Crystal, Space group, Functional, Remark, Maximum zone-center phonon frequency (no LO-TO splitting) [cm-1]
tetragonal Ba2HoCu3O6, "P4/mmm, #123", ML-r2SCAN+U, without LO-TO splitting, 641
monoclinic Ba3HfV2O9, "C2, #5", ML-r2SCAN+U, without LO-TO splitting, 782
orthorhombic RbK2AuO2, "Pnma, #62", ML-r2SCAN, without LO-TO splitting, 582
monoclinic Ba(ClO3)2 (barium chlorate), "C2/c, #15", ML-r2SCANh, without LO-TO splitting, 1078
rhombohedral Y4Ti3O12, "R-3, #148", ML-HSE06, without LO-TO splitting, 787
hexagonal ordered LiSrSb0.75As0.25, "P6_3/mmc, #194", ML-r2SCAN, without LO-TO splitting, 389
tetragonal Na2HgTiO4, "I-42m, #121", ML-r2SCAN, without LO-TO splitting, 737
KSrP3O9, P-1, ML-r2SCAN, without LO-TO splitting, 1307
cubic GaSnPd, "Fm-3m, #225", ML-r2SCAN, without LO-TO splitting, 161
SrMg4Hg2S8, P1, ML-r2SCAN, without LO-TO splitting, 403
AlGe2Ga, Ama2, ML-r2SCAN, without LO-TO splitting, 349
monoclinic Ni3(PO4)(P2O7), "P2_1/c, #14", ML-r2SCAN+U, without LO-TO splitting, 1162
orthorhombic SeSi2, "Pnma, #62", ML-r2SCAN, without LO-TO splitting, 500
orthorhombic SrLiCu2P3, "Amm2, #38", ML-r2SCAN, without LO-TO splitting, 450
orthorhombic Ac5Zr3Si2O13, "Pmm2, #25", ML-r2SCAN, without LO-TO splitting, 795
orthorhombic Tl4SrI6, "Pbam, #55", ML-r2SCAN+rVV10, without LO-TO splitting, 129
Ba24Sr11CrO36, Pm, ML-r2SCAN, without LO-TO splitting, 481
K2CrO4, Pnma, ML-r2SCAN, without LO-TO splitting, 965
Ag2CuP2O7, C2/c, ML-r2SCAN, without LO-TO splitting, 1149
monoclinic Cs16W7O29, "Pm, #6", ML-r2SCAN, without LO-TO splitting, 942
tetragonal Lu2Zn2O5, "I4_1/a, #88", ML-r2SCAN, without LO-TO splitting, 612
orthorhombic CsSbCdSe3, "Cmcm, #63", ML-r2SCAN+rVV10, without LO-TO splitting, 209
triclinic Na3La4Ge3Rh3O18, "P1, #1", ML-r2SCAN, without LO-TO splitting, 761
rhombohedral YNb3(PO4)6, "R3, #146", ML-r2SCAN, without LO-TO splitting, 1270
trigonal HfMnAs2, "P-3m1, #164", ML-r2SCAN, without LO-TO splitting, 247
monoclinic SrHfMgV2SiO11, "C2/c, #15", ML-r2SCAN, without LO-TO splitting, 1023
cubic Li3AsO4 (lithium arsenate), "P-43n, #218", ML-r2SCAN, without LO-TO splitting, 817
trigonal BaAu2NbS4, "P-3m1, #164", ML-r2SCAN, without LO-TO splitting, 399
triclinic K2U3O8(SeO3)2, "P-1, #2", ML-r2SCAN, without LO-TO splitting, 922
monoclinic CuMnAs2S6, "C2, #5", ML-r2SCAN+rVV10, without LO-TO splitting, 384
rhombohedral ordered PbZr0.5Ti0.5O3, "R3m, #160", ML-r2SCANh, without LO-TO splitting, 796
tetragonal GaCrAsO6, "P4_2nm, #102", ML-r2SCAN+U, without LO-TO splitting, 803